Predictions of a model fitted to DFT for possibly hypothetical materials (not first-principles results)

Calculations on HgAlSiAs3 (C2221, orthorhombic) with ML-r2SCAN+rVV10 yield an estimated minimum vertical gap between the valence and conduction bands of 1.05 eV.
With ML-HSE06 hybrid DFT, we obtain for KCa4SiAs4P (P-1) an estimated minimum vertical gap between the valence and conduction bands of 1.51 eV.
Calculations on K3Sr2NpSe6 (C2/m, monoclinic) with ML-r2SCAN+rVV10 yield an estimated minimum vertical gap between the valence and conduction bands of 0.75 eV.
With ML-HSE06 hybrid DFT, we obtain for ordered Sr0.75Ba0.25F2 (I4/mmm, tetragonal) an estimated minimum vertical gap between the valence and conduction bands of 8.86 eV.
Calculations on trirutile-type lithium hexafluorotitanate with ML-HSE06 hybrid DFT yield an estimated minimum vertical gap between the valence and conduction bands of 6.80 eV.
Calculations on Sm2Sc2BeSiN6 (P21/c) with ML-r2SCAN meta-GGA (remark: 4f levels left out) yield an estimated minimum vertical gap between the valence and conduction bands of 1.78 eV.
Calculations on Rb2NP2 (Fmmm, orthorhombic) with ML-r2SCAN+rVV10 yield an estimated minimum vertical gap between the valence and conduction bands of 0.83 eV.
Calculations on ordered Ba1.5Ca1.5MgGeN4 (P-1, triclinic) with ML-r2SCAN meta-GGA yield an estimated minimum vertical gap between the valence and conduction bands of 2.31 eV.
Calculations on CuCrZrS4 (Imma) with ML-HSE06 hybrid DFT yield an estimated minimum vertical gap between the valence and conduction bands of 0.87 eV.
With ML-HSE06 hybrid DFT, we obtain for C5H7Br3N2O (P21/c) an estimated minimum vertical gap between the valence and conduction bands of 3.80 eV.
With ML-HSE06 hybrid DFT, we obtain for SrIrO4 (I41/a, tetragonal) an estimated minimum vertical gap between the valence and conduction bands of 1.84 eV.
Calculations on K2CaBr4 (Pbam) with ML-r2SCAN+rVV10 yield an estimated minimum vertical gap between the valence and conduction bands of 4.95 eV.
Calculations on EuAsO2Cl (Cmcm, orthorhombic) with ML-r2SCAN meta-GGA yield an estimated minimum vertical gap between the valence and conduction bands of 0.54 eV.
Calculations on thorium(IV) sulfide (P21/c, monoclinic) with ML-HSE06 hybrid DFT yield an estimated minimum vertical gap between the valence and conduction bands of 1.96 eV.
Calculations on Mg6AgGe2P3Se7 (P-42m, tetragonal) with ML-r2SCAN meta-GGA yield an estimated minimum vertical gap between the valence and conduction bands of 0.82 eV.
With ML-r2SCAN meta-GGA, we obtain for barium nickel fluoride (P-1, triclinic) an estimated minimum vertical gap between the valence and conduction bands of 3.68 eV.
Calculations on RbCdAs (P213, cubic) with ML-r2SCAN meta-GGA yield an estimated minimum vertical gap between the valence and conduction bands of 0.64 eV.
With ML-r2SCAN meta-GGA, we obtain for La3O5 (P63/mcm, hexagonal) an estimated minimum vertical gap between the valence and conduction bands of 1.35 eV.
With ML-r2SCAN meta-GGA, we obtain for BaHgIrRuO6 (P1, triclinic) an estimated minimum vertical gap between the valence and conduction bands of 0.35 eV.
With ML-r2SCAN meta-GGA, we obtain for Ca2Lu2O5 (Pbam) an estimated minimum vertical gap between the valence and conduction bands of 3.73 eV.
With ML-r2SCAN+rVV10, we obtain for KNH (P1, triclinic) an estimated minimum vertical gap between the valence and conduction bands of 1.64 eV.
Calculations on Rb2AuBr5 (I4mm) with ML-r2SCAN+rVV10 yield an estimated minimum vertical gap between the valence and conduction bands of 0.80 eV.
Calculations on Ca2HfSc3H12Cl8O8 (P1, triclinic) with ML-r2SCAN+rVV10 yield an estimated minimum vertical gap between the valence and conduction bands of 0.69 eV.
With ML-HSE06 hybrid DFT, we obtain for Li3Mg13Al13As4Se8S20 (P-42m) an estimated minimum vertical gap between the valence and conduction bands of 3.05 eV.